Estimated by a model fitted to DFT

According to estimated r2SCAN+rVV10, a Cu(100) (Fm-3m)/Nb3Au(100) (Pm-3n) stack has a work of separation W_sep of 3.88 J m⁻². According to estimated r2SCAN+rVV10, a ScS(100) (Fm-3m)/Na2O(110) (Fm-3m) stack (remark: this method failed a lab check: work of separation) has a work of separation W_sep of 1.46 J m⁻². According to estimated r2SCAN+rVV10, Fm-3m HfN(100) on Fm-3m PbSe(100) (remark: this method failed a lab check: work of separation) has a work of separation W_sep of 1.62 J m⁻². At the estimated r2SCAN+rVV10 level, a LuRh2(111) (Fd-3m)/MgAg(110) (Pm-3m) stack shows a work of separation W_sep of 3.11 J m⁻². At the estimated r2SCAN+rVV10 level, a RuB2(110) (Pmmn)/PtSn(10-10) (P6_3/mmc) stack shows a work of separation W_sep of 2.15 J m⁻². At the estimated r2SCAN+rVV10 level, a Zr3Ge(100) (P4_2/n)/ScPt3(100) (Pm-3m) stack shows a work of separation W_sep of 4.77 J m⁻². According to estimated r2SCAN+rVV10, a CrO2(101) (P4_2/mnm)/ZrRu(110) (Pm-3m) stack has a work of separation W_sep of 3.85 J m⁻². According to estimated r2SCAN+rVV10, a Nb4O5(201) (P4_2/nmc)/LaH2(111) (Fm-3m) stack has a work of separation W_sep of 2 J m⁻². At the estimated r2SCAN+rVV10 level, a Pd3Sn(100) (Pm-3m)/SrCN2(01-12) (R-3m) stack (remark: this method failed a lab check: work of separation) shows a work of separation W_sep of 0.96 J m⁻². According to estimated r2SCAN+rVV10, a TiB2(10-11) (P6/mmm)/ScRh3(100) (Pm-3m) stack has a work of separation W_sep of 5.21 J m⁻². At the estimated r2SCAN+rVV10 level, P63/mmc Cr2AlC(0001) on P4/nmm LaCuOSe(101) (remark: this method failed a lab check: work of separation) shows a work of separation W_sep of 2.21 J m⁻². At the estimated r2SCAN+rVV10 level, Pb(111) on La2O3(0001) (A-type sesquioxide structure) (remark: this method failed a lab check: a work of adhesion's change between two substrates) shows a work of separation W_sep of 0.42 J m⁻². According to estimated r2SCAN+rVV10, an Ir2P(100) (Fm-3m)/Bi2Al4O9(001) (Pbam) stack (remark: this method failed a lab check: work of separation) has a work of separation W_sep of 1.05 J m⁻². At the estimated r2SCAN+rVV10 level, a Cu3Al(100) (Pmmn)/ZrTe(10-10) (P-6m2) stack shows a work of separation W_sep of 0.96 J m⁻². According to estimated r2SCAN+rVV10, a Mo2GaC(0001) (P6_3/mmc)/ScPt(111) (Pm-3m) stack has a work of separation W_sep of 3.83 J m⁻². At the estimated r2SCAN+rVV10 level, a LaRhO3(100) (Pnma)/Ga2AsP(112) (P-4m2) [zincblende (110)] stack shows a work of separation W_sep of 1.93 J m⁻².